Surrogate-model predictions

monoclinic hafnium oxide, complex of interstitial Cu and interstitial vanadium
functional: ML-HSE06
complex binding energy for neutral pair from neutral constituents (positive means attraction): 1.01 eV

IGZO (P2/m), substitutional scandium on the zinc site adjacent to an interstitial vanadium atom, atomically ordered alloy
functional: surrogate HSE06
binding energy of the complex (energy cost of separating the pair) for Sc<sub>Zn</sub> (q = +1) + vanadium<sub>i</sub> (q = +1) -> (Sc<sub>Zn</sub>-vanadium<sub>i</sub>) (q = +2): -0.17 eV

β-Ga2O3, nearest-neighbour configuration of substitutional Ag on the Ga site and Br occupying one O site
functional: ML-estimated HSE06
binding energy evaluated at the conduction band's bottom: 1.39 eV

hafnon, HfSiO4, complex of substitutional Mo on the Si sublattice and a Si vacancy
functional: ML-HSE06
pair binding energy for a Fermi level at the conduction band's bottom: -1.7 eV

cubic GaAs, complex of Br on the As sublattice and interstitial Na at nearest-neighbour separation
functional: ML-predicted HSE06
energy released by the reaction Br_As(0) + Na_i(+1) + 2 e⁻ → Br_As–Na_i(-1): 0.24 eV

4H-SiC, 1NN complex of an extra N atom between lattice sites with an interstitial Fe atom
functional: ML-predicted HSE06
neutral complex dissociation energy: 1.96 eV

θ-Al2O3, Mo on Al's site next to Sn on Al's site
functional: estimated HSE06
binding energy, neutral complex from neutral partners: 0.44 eV

HfZrO4 (Pc), substitutional Sr on the Hf sublattice next to interstitial Li, an ordered alloy
functional: surrogate HSE06
neutral binding energy: 4.26 eV

wurtzite ZnO, single P atom replacing O and the Zn-on-O substitution on neighbouring sites
functional: ML-estimated HSE06
stabilization energy of the pair in P_O(-1) + Zn_O(0) → P_O–Zn_O(-1): 0.94 eV

wurtzite AlN (P63mc), Mn_Al-V_N pair
functional: ML-predicted HSE06
equilibrium binding energy at the conduction band's bottom: 0.86 eV

bixbyite In2O3, As on O's site next to Ti on In's site
functional: ML-predicted HSE06
binding energy (positive if they attract) (As_O(-1) + Ti_In(+1) → As_O–Ti_In(0)): 0.81 eV

zinc-blende CdTe, Ag occupying one Cd site adjacent to the V_Cd defect
functional: ML-estimated HSE06
stabilization energy of the pair in Ag_Cd(-1) + v_Cd(-1) → Ag_Cd–v_Cd(-2): -0.05 eV